Learned estimates of DFT results for known or invented materials.

Compound; Functional; Remark; Ideal work of separation [J/m^2]
Fdd2 TiP2S6 (100)/F-43m BeTe (110); ML-r²SCAN+rVV10; this method failed a lab check; 0.2